Estimated by a model fitted to DFT

When nitrogen-site bromine neighboring silicon-site zirconium in beta-silicon nitride in P6$_3$/m is calculated with surrogate HSE06, the binding energy E$_b$ for Fermi level in the middle of the gap (energy cost of separating the pair) is 0.5 eV.
We ran ML-HSE06 on boron-site germanium neighboring boron-site tungsten in hexagonal boron nitride and found that its binding energy E$_b$ for $\mathrm{Ge_{B}}^{×}$ + $\mathrm{W_{B}}^{•}$ ⇌ ($\mathrm{Ge_{B}}$–$\mathrm{W_{B}}$)$^{•}$ (energy cost of separating the pair) is 0.97 eV.
We ran ML-estimated HSE06 on gallium-site hafnium neighboring a fluorine interstitial defect in InGaZnO$_4$ (IGZO) in P2/m (ordered alloy phase) and found that its binding energy E$_b$ for $\mathrm{Hf_{Ga}}^{•}$ + $\mathrm{F_{i}}$′ ⇌ ($\mathrm{Hf_{Ga}}$–$\mathrm{F_{i}}$)$^{×}$ (energy cost of separating the pair) is 0.78 eV.
When a substitutional sulfur dopant neighboring a cobalt interstitial defect in C (carbon) in Fd$\bar{3}$m is calculated with ML-estimated HSE06, the binding energy E$_b$ for $\mathrm{S_{C}}^{×}$ + $\mathrm{Co_{i}}^{×}$ ⇌ ($\mathrm{S_{C}}$–$\mathrm{Co_{i}}$)$^{×}$ (energy cost of separating the pair) is 2.08 eV.
We ran estimated HSE06 on oxygen-site carbon neighboring aluminum-site lithium in alpha-alumina and found that its binding energy E$_b$ for $\mathrm{C_{O}}^{••••}$ + $\mathrm{Li_{Al}}^{×}$ ⇌ ($\mathrm{C_{O}}$–$\mathrm{Li_{Al}}$)$^{••••}$ (energy cost of separating the pair) is 5.61 eV.
When zirconium-site aluminum neighboring zirconium-site tungsten in HfZrO$_4$ (HZO) in Pc (ordered alloy phase) is calculated with ML-estimated HSE06, the binding energy E$_b$ for $\mathrm{Al_{Zr}}$′ + $\mathrm{W_{Zr}}$′′′′ ⇌ ($\mathrm{Al_{Zr}}$–$\mathrm{W_{Zr}}$)′′′′′ (energy cost of separating the pair) is -0.21 eV.
We ran estimated HSE06 on Si on C's site next to vanadium (V, which isn't a vacancy) on C's site in 4H-SiC in P63mc and found that its binding energy E$_b$ for $\mathrm{Si_{C}}^{×}$ + $\mathrm{vanadium_{C}}^{×}$ ⇌ ($\mathrm{Si_{C}}$–$\mathrm{vanadium_{C}}$)$^{×}$ (energy cost of separating the pair) is 0.22 eV.
We ran ML-estimated HSE06 on a substitutional antimony dopant neighboring a sodium interstitial defect in Ge (germanium) and found that its binding energy E$_b$ for $\mathrm{Sb_{Ge}}^{•}$ + $\mathrm{Na_{i}}^{•}$ + 2 e⁻ ⇌ ($\mathrm{Sb_{Ge}}$–$\mathrm{Na_{i}}$)$^{×}$ (energy cost of separating the pair) is -0.03 eV.
We ran ML-predicted HSE06 on zinc-site barium neighboring zinc-site tin in ZnO (zinc oxide) and found that its binding energy E$_b$ for $\mathrm{Ba_{Zn}}^{×}$ + $\mathrm{Sn_{Zn}}^{•}$ ⇌ ($\mathrm{Ba_{Zn}}$–$\mathrm{Sn_{Zn}}$)$^{•}$ (energy cost of separating the pair) is -0.04 eV.
We ran ML-predicted HSE06 on Hf on O's site next to Si on Hf's site in monoclinic HfO2 in P21/c and found that its binding energy E$_b$ for Fermi level at the host's own trapped hole's level (energy cost of separating the pair) is 2.07 eV.
We ran ML-estimated HSE06 on oxygen-site carbon neighboring silicon-site rhenium in quartz (silica) in P3$_2$21 and found that its binding energy E$_b$ for neutral pair from neutral constituents (energy cost of separating the pair) is 3.24 eV.
When As on Ga's site next to Si on O's site in β-Ga2O3 in C2/m is calculated with surrogate HSE06, the binding energy E$_b$ for neutral pair from neutral constituents (energy cost of separating the pair) is 1.97 eV.
When oxygen-site sulfur neighboring copper-site strontium in cuprite (cuprous oxide) is calculated with surrogate HSE06, the binding energy E$_b$ for $\mathrm{S_{O}}^{×}$ + $\mathrm{Sr_{Cu}}^{•}$ ⇌ ($\mathrm{S_{O}}$–$\mathrm{Sr_{Cu}}$)$^{•}$ (energy cost of separating the pair) is 0.01 eV.
When As on B's site next to a vacancy of As in cubic BAs in F-43m is calculated with estimated HSE06, the binding energy E$_b$ for $\mathrm{As_{B}}^{•}$ + $\mathrm{v_{As}}$′ ⇌ ($\mathrm{As_{B}}$–$\mathrm{v_{As}}$)$^{×}$ (energy cost of separating the pair) is 3.17 eV.
When a substitutional phosphorus dopant neighboring a nickel interstitial defect in Si (silicon) is calculated with ML-predicted HSE06, the binding energy E$_b$ for $\mathrm{P_{Si}}^{•}$ + $\mathrm{Ni_{i}}^{×}$ ⇌ ($\mathrm{P_{Si}}$–$\mathrm{Ni_{i}}$)$^{•}$ (energy cost of separating the pair) is -0.08 eV.
We ran estimated HSE06 on F on O's site next to N on O's site in wurtzite BeO in P63mc and found that its binding energy E$_b$ for neutral pair from neutral constituents (energy cost of separating the pair) is 6.4 eV.